Estimates only: a machine-learned model predicted what each named method would give, and no value below is a calculation or measurement. Some random noise has been added.

With ML-predicted DFT (r2SCAN), the interfacial dopant segregation energy for titanium (hcp) on silicon(001) with substitutional C at the interface (remark: an idealized interface) is -1.7 eV.
Going by ML-predicted DFT (r2SCAN), the bulk-to-interface segregation energy for the Sn_Ge substitutional defect at the interface between rhodium germanide and germanium(001) (remark: an idealized interface) should be -0.36 eV.
Evaluating the segregation energy (energy change on moving the dopant from inside the semiconductor to its most stable interface site) for amorphous titanium dioxide on silicon(001) with one In atom in place of a host Si atom at the interface (remark: an idealized interface; a learned potential made the glass) with ML-predicted DFT (r2SCAN) gives -0.1 eV.
The interfacial segregation energy (energy at the preferred interface site, taking the semiconductor interior as zero) obtained with ML-predicted DFT (r2SCAN) for interstitial Cl at the ruthenium (hcp)/silicon(111) interface (remark: an idealized interface) is -3.2 eV.
The ML-predicted DFT (r2SCAN) functional places the segregation energy (minimum dopant energy over interface sites minus its energy within the semiconductor) for In on the Si sublattice placed at the amorphous In0.9P0.1O1.6-on-silicon(001) interface (remark: an idealized interface; a learned potential made the glass) at about -0.04 eV.
In the case of one In atom in place of a host Si atom at the plane of contact between erbium and silicon(001) (remark: an idealized interface), the interface segregation energy (lowest-energy interface site minus semiconductor bulk site) from ML-predicted DFT (r2SCAN) is about -1.78 eV.
ML-predicted DFT (r2SCAN) predicts the interfacial segregation energy (energy at the preferred interface site, taking the semiconductor interior as zero) for C substituting for Ge at the nickel monoaluminide/germanium(110) interface (remark: an idealized interface) to be -0.36 eV.
Note that the ML-predicted DFT (r2SCAN) bulk-to-interface segregation energy for interstitial Ru at the junction of niobium monoboride and germanium(111) (remark: an idealized interface) is -2.3 eV.
At the ML-predicted DFT (r2SCAN) level, the interface segregation energy for an extra S atom between lattice sites at the interface between scandium monogermanide (CrB type) and SiGe(001) (remark: an idealized interface) is -2.1 eV.
For the zirconium disilicide/SiGe(001) heterointerface hosting Ni at an interstitial site (remark: an idealized interface), ML-predicted DFT (r2SCAN) gives the best-site segregation energy (interface minus semiconductor interior) as -2.0 eV.
For a system consisting of the Sc interstitial located at the germanium(111)/Lu3Si5 boundary (remark: an idealized interface), the ML-predicted DFT (r2SCAN) segregation energy (final minus initial energy as the dopant leaves the semiconductor interior for the best interface site) is about -2.3 eV.
Here the bulk-to-interface transfer energy (dopant energy at the best interface site minus that in the semiconductor) for interstitial Li at an interface site in the cobalt disilicide (fluorite type)/SiGe(001) stack (remark: an idealized interface) is given by ML-predicted DFT (r2SCAN) as -1.1 eV.
ML-predicted DFT (r2SCAN) segregation energy (best interface site versus semiconductor bulk, negative values favour pile-up) for one S atom in an interstitial position at the interface that silicon(110) forms with tantalum (bcc) (remark: an idealized interface): -3.3 eV.
The best-site segregation energy for a single vanadium interstitial sitting between the tungsten film and the silicon(111) surface (remark: an idealized interface), according to ML-predicted DFT (r2SCAN), is about -2.1 eV.
The ML-predicted DFT (r2SCAN) result for the bulk-to-interface transfer energy (dopant energy at the best interface site minus that in the semiconductor) of a single Li interstitial at the interface of silicon(001) with an overlayer of iridium (fcc) (remark: an idealized interface) is -1.2 eV.
Within ML-predicted DFT (r2SCAN), the interface segregation energy for vanadium at an interstitial site at the interface between lanthanum monogermanide (relaxed from COD 7222537) and SiGe(110) (remark: an idealized interface) comes to -1.4 eV.
